* YPO4 [I41/amd]: ML-r2SCAN, quasi-harmonic to first order average linear CTE at 300 K (r2SCAN) 4.3 ×10⁻⁶ K⁻¹
* Bi3Ir [No. 223], Bi vacancy (Va_{Bi}) diffusion, path: the easiest: ML-r2SCAN on a learned potential's paths activation barrier for hopping 0.77 eV
* Zr2Au2Zn3 [C2/m]: ML-r²SCAN bulk modulus B0 129 GPa
* cobalt disilicide (110) with a silver(001) overlayer: ML-r2SCAN+rVV10 (remark: this method failed a lab check) work of separation 2.34 J m-2
* NaMnAl2PdF11 [No. 2]: ML-HSE high-frequency relative permittivity 2.23
* non-crystalline 66.7SiO2-13Al2O3-20.3SrO (mol%): ML-r²SCAN (remark: a learned potential made the glass) εs 6.38
* Sr3CoNb2O9 [No. 164]: ML-r2SCAN+U and HSE06 static dielectric constant ε0 50.3
* barium selenide (100) with an indium(101) overlayer: ML-r2SCAN+rVV10 (remark: this method failed a lab check) work of separation 0.53 J m-2
* TaTcTe4 homobilayer: ML-r2SCAN+rVV10 (remark: this method failed a lab check) work of separation 0.346 J m-2
* K0.5Ag0.5TaO3/Ba0.5Sr0.5HfO3 on SrTiO3(001): an ML model of a dielectric-dependent hybrid+SOC (remark: this method failed a lab check) electron barrier from K0.5Ag0.5TaO3 into Ba0.5Sr0.5HfO3 1.90 eV
* Cu2CdSiS4 [P-1]: ML-r2SCAN+rVV10 effective mass of holes 1.35 m_0
* Nb2V3Ge [No. 194], (10-13) facet: ML-r²SCAN work function φ 3.88 eV
* MnRh5In4 [P4/mmm], (112) surface: ML-r²SCAN work function φ 4.56 eV
* bilayer HfAg2Cl6: ML-r2SCAN+rVV10 (remark: this method failed a lab check) work of separation 0.238 J m-2
* non-crystalline Al0.82Ca0.09Si0.09O0.6N0.6: ML-r²SCAN (remark: a learned potential made the glass) εs 9.8
* Ga2AsP(100) [zincblende (110)] covered by platinum(II) sulfide (110): ML-r2SCAN+rVV10 with HSE06 band edges hole barrier from PtS into Ga2AsP -0.19 eV
* non-crystalline Ge23B15Te49As13: ML-r2SCAN with HSE06's shift (remark: a learned potential made the glass; this method failed a lab check) estimated E_Tauc 0.71 eV
* silicon(111) contacted by manganese monoboride: ML-r²SCAN interface energy 2.22 J m-2
* Ta2RuPtSn2 [No. 122], point defect Ni_{Sn}: ML-DD-RSH-CAM (remark: further charges may be stable) (+/0) thermodynamic transition level above the valence band edge 0.15 eV
* InAlAs2(110) contacted by copper dialuminide: ML-r²SCAN interface energy 0.87 J m-2
* SiH10C15O4 [No. 146]: ML-r2SCAN+rVV10 formation energy -0.27 eV per atom
* ZnS0.5625Te0.4375/MgS0.8125Se0.125Te0.0625 on InP(001): ML-HSE06+SOC (remark: this method failed a lab check) hole barrier from ZnS0.5625Te0.4375 into MgS0.8125Se0.125Te0.0625 1.19 eV
* BiGd8Ta4C8Br8 [No. 166]: ML-r²SCAN bulk modulus B0 44.6 GPa
* SrSb4 [No. 92]: ML-r2SCAN+rVV10 formation energy -0.44 eV per atom
* tondiite (Cu3Mg(OH)6Cl2): ML-r2SCAN+U effective mass of holes 5.8 m_0
* bismuth germanate (110) covered by Ba2PCl(0001): ML-r2SCAN+rVV10 with HSE06 band edges hole barrier from Ba2PCl into Bi4Ge3O12 2.96 eV
* La4Ho3Nb3Tl5Ga [No. 2]: ML-r²SCAN plasma frequency ωp 1.76 eV
* a-Ni28Fe25Ta23P24: ML-r²SCAN (remark: a learned potential made the glass) energy of formation ΔEf -0.33 eV per atom
* Sr2Nb4H13 [F-43m], (111) surface: ML-r²SCAN surface energy per unit area 0.83 J m-2
* TiB on 3C-SiC(001): ML-r2SCAN with HSE06 band edges (remark: this method failed a lab check) Schottky barrier Φn 0.23 eV
* silver(110)/AlGa3N4(010) [wurtzite (11-20)] stack: ML-r2SCAN+rVV10 with HSE06 band edges (remark: this method failed a lab check) Schottky barrier Φn 1.50 eV
* Ni6Pt [No. 148], (21-31) facet: ML-r²SCAN work function φ 4.88 eV